Estimates for ideal, clean interfaces

We ran estimated r²SCAN+rVV10 on Fm-3m Li3Sb(111) on P63/mmc InSe(0001) and found that its work per unit area to separate the interface into two free surfaces is 0.43 J m⁻².

We ran estimated r²SCAN+rVV10 on the ZnF₂(110) (rutile structure)–Ce(001) interface (remark: this method failed a lab check: a work of adhesion's change between two substrates) and found that its reversible work per unit area to separate the interface into two free surfaces is 1.74 J m⁻².

When monoclinic MoO₂(10-1)/TeO₃(0001) is calculated with estimated r²SCAN+rVV10 (remark: this method failed a lab check: work of separation), the work per unit area to separate the interface into two free surfaces is 4.04 J m⁻².

We ran estimated r²SCAN+rVV10 on P42/mnm RuO2(100) on Fm-3m K2S(110) (remark: this method failed a lab check: work of separation) and found that its work per unit area to separate the interface into two free surfaces is 0.92 J m⁻².

When cubic CdS(111)A/wurtzite CuI(10-10) is calculated with estimated r²SCAN+rVV10, the work per unit area to separate the interface into two free surfaces is 0.63 J m⁻².

When Ni₃Si(111)/TiIr₃(111) is calculated with estimated r²SCAN+rVV10, the work per unit area to separate the interface into two free surfaces is 4.57 J m⁻².

When HfGeO₄(001)/Ge₄As₂Te₇(0001) is calculated with estimated r²SCAN+rVV10, the work per unit area to separate the interface into two free surfaces is 0.43 J m⁻².

We ran estimated r²SCAN+rVV10 on the RuO₂(101) (rutile structure)–Ca(001) interface (remark: this method has passed no lab check, and failed one on pairs that react) and found that its reversible work per unit area to separate the interface into two free surfaces is 3.78 J m⁻².

When TaB(001)/Mo₂N(100) is calculated with estimated r²SCAN+rVV10, the work per unit area to separate the interface into two free surfaces is 4.17 J m⁻².

When P-3m1 Co2AlSi2(11-20) on Fd-3m LaRh2(111) is calculated with estimated r²SCAN+rVV10, the work per unit area to separate the interface into two free surfaces is 2.76 J m⁻².

When Ir(111)/hexagonal CdS(11-20) is calculated with estimated r²SCAN+rVV10 (remark: this method failed a lab check: work of separation), the work per unit area to separate the interface into two free surfaces is 1.73 J m⁻².

When RuAl(110)/LaS(100) is calculated with estimated r²SCAN+rVV10, the work per unit area to separate the interface into two free surfaces is 2.29 J m⁻².

We ran estimated r²SCAN+rVV10 on P63/mmc Pt2Si3(0001) on Cmcm CaSO4(001) (remark: this method failed a lab check: work of separation) and found that its work per unit area to separate the interface into two free surfaces is 0.53 J m⁻².

When SmRh(110)/PtCoO₂(01-12) is calculated with estimated r²SCAN+rVV10, the work per unit area to separate the interface into two free surfaces is 3.09 J m⁻².

When Ti(0001)/ZrN(100) is calculated with estimated r²SCAN+rVV10, the work per unit area to separate the interface into two free surfaces is 3.47 J m⁻².

We ran estimated r²SCAN+rVV10 on fcc Co(100)/GaP(110) (remark: this method failed a lab check: work of separation) and found that its work per unit area to separate the interface into two free surfaces is 2.78 J m⁻².

When Ta₃AlC₂(0001)/Pt(111) is calculated with estimated r²SCAN+rVV10, the work per unit area to separate the interface into two free surfaces is 6.1 J m⁻².

When CoSi(110)/Nb(100) is calculated with estimated r²SCAN+rVV10, the work per unit area to separate the interface into two free surfaces is 4.26 J m⁻².

When Immm Nb3B4(001) on P63mc CdS(10-10) is calculated with estimated r²SCAN+rVV10 (remark: this method failed a lab check: work of separation), the work per unit area to separate the interface into two free surfaces is 1.82 J m⁻².

When Fm-3m Na2O(111) on R-3m RbLuO2(0001) is calculated with estimated r²SCAN+rVV10, the work per unit area to separate the interface into two free surfaces is 0.45 J m⁻².

We ran estimated r²SCAN+rVV10 on Si(111)/Sc₂O₂S(0001) and found that its work per unit area to separate the interface into two free surfaces is 0.98 J m⁻².

We ran estimated r²SCAN+rVV10 on Ta₂Se(001)/Pt₂Ge₃(001) and found that its work per unit area to separate the interface into two free surfaces is 0.81 J m⁻².

When CoSi₂(111)/Ti(0001) is calculated with estimated r²SCAN+rVV10, the work per unit area to separate the interface into two free surfaces is 4.41 J m⁻².

When Ta(110) on O-ended PdCoO2(0001) (delafossite structure) is calculated with estimated r²SCAN+rVV10 (remark: this method has passed no lab check, and failed one on pairs that react), the reversible work per unit area to separate the interface into two free surfaces is 5.41 J m⁻².